Estimated by a model fitted to DFT

crystal & theory & remark & ideal work of separation [J m⁻²] \\
\hline
Pm3̄m ScPt₃ (100) on top of P4̄3m Cu₃VS₄ (110) & estimated r2SCAN+rVV10 & this method failed a lab check: work of separation & 1.75 \\
P6/mmm HfB₂ (101̄1) on top of R3̄m Ti₅Al₂C₃ (0001) & estimated r2SCAN+rVV10 & - & 4.17 \\
CuAu(101) on Sn-ended SrSnO3(010) (orthorhombic perovskite structure) & estimated r2SCAN+rVV10 & this method failed a lab check: a work of adhesion's change between two substrates & 1.3 \\
interface between Cd (0001) and matlockite-type LaOCl (001) & estimated r2SCAN+rVV10 & this method failed a lab check: a work of adhesion's change between two substrates & 0.34 \\
interface between Hf (0001) and TiSi₂ (001) (C49 type) & estimated r2SCAN+rVV10 & this method has passed no lab check, and failed one on pairs that react & 4.07 \\
Pnma YCuS₂ (100) on top of P3̄m1 AgScSe₂ (101̄0) & estimated r2SCAN+rVV10 & - & 0.53 \\
Im3̄m V (100) on top of P4/nmm NaMgAs (001) & estimated r2SCAN+rVV10 & this method failed a lab check: work of separation & 0.79 \\
P6₃/mmc Dy (101̄0) on top of Fm3̄m MgO (100) & estimated r2SCAN+rVV10 & this method failed a lab check: work of separation & 0.89 \\
Fm3̄m Ag (100) on top of P6₃/mmc Cr₂AlC (0001) & estimated r2SCAN+rVV10 & - & 3.02 \\
P6₃/mmc Ti (101̄0) on top of Pc Ag₂ZnSiS₄ (010) & estimated r2SCAN+rVV10 & this method failed a lab check: work of separation & 2.5 \\
P-3m1 SiTe2(0001) on C2/m Nb2Se(100) & estimated r2SCAN+rVV10 & - & 1.44 \\
P6₃/mmc Tl (101̄1) on top of P6₃/mmc Ti₂AlN (0001) & estimated r2SCAN+rVV10 & - & 2.47 \\
Fm3̄m Ar (100) on top of I4̄2d SiO₂ (001) & estimated r2SCAN+rVV10 & - & 0.13 \\
Fd3̄m NdMg₂ (110) on top of I4/mcm CoSn₂ (101) & estimated r2SCAN+rVV10 & - & 2.21 \\
P-3m1 Ta2C(0001) on P-3m1 Ti2O(01-11) & estimated r2SCAN+rVV10 & - & 4.31 \\
I-42d MgGeAs2(001) on Fm-3m CaS(100) & estimated r2SCAN+rVV10 & - & 0.73 \\
P6/mmm ThNi₂ (101̄0) on top of P6/mmm NbAu₂ (112̄0) & estimated r2SCAN+rVV10 & - & 3.75 \\
Fd3̄m LiGa (111) on top of Pm3̄m SmRh (111) & estimated r2SCAN+rVV10 & - & 2.1 \\
Pmc2₁ InGaN₂ (100) [wurtzite (11-20)] on top of F4̄3m BeTe (110) & estimated r2SCAN+rVV10 & - & 1.06 \\
I41/amd WB(001) on P4/mmm MnPd(101) & estimated r2SCAN+rVV10 & - & 3.45 \\
Ca(111) on LaB6(111) (calcium hexaboride structure) & estimated r2SCAN+rVV10 & this method has passed no lab check, and failed one on pairs that react & 1.63 \\
Pm3̄n Nb₃Sn (110) on top of P2₁/c SrNb₂O₆ (010) & estimated r2SCAN+rVV10 & this method failed a lab check: work of separation & 2.16 \\
Mo(110) on SrSnO3(001) (orthorhombic perovskite structure) & estimated r2SCAN+rVV10 & this method failed a lab check: a work of adhesion's change between two substrates & 3.36 \\
P4₁32 Ta₃Al₂C (100) on top of I4̄3d Sc₄C₃ (100) & estimated r2SCAN+rVV10 & this method failed a lab check: work of separation & 3.65 \\
P4₂/mnm MoO₂ (101) on top of Pnma TlAgTe (101) & estimated r2SCAN+rVV10 & this method failed a lab check: work of separation & 0.96 \\
Cmcm TaB (111) on top of Pm3̄n Cr₃Si (100) & estimated r2SCAN+rVV10 & - & 4.78 \\
Pm3̄m TiIr₃ (100) on top of Fm3̄m Al (100) & estimated r2SCAN+rVV10 & - & 6.61 \\
interface between CuZn (110) and molybdenum disilicide-type MoSi₂ (001) & estimated r2SCAN+rVV10 & this method has passed no lab check, and failed one on pairs that react & 2.71 \\
F4̄3m ZnTe (110) on top of Pnnm CaCl₂ (010) & estimated r2SCAN+rVV10 & - & 0.67 \\
Fd-3m ZrMo2(110) on P4/mmm PdHg(110) & estimated r2SCAN+rVV10 & - & 3.3 \\
R-3m PtCoO2(01-12) on P4/mbm Mo3B2(201) & estimated r2SCAN+rVV10 & - & 3.38 \\
R3̄m LiCoO₂ (101̄4) on top of Fm3̄m MgSe (100) & estimated r2SCAN+rVV10 & - & 0.49 \\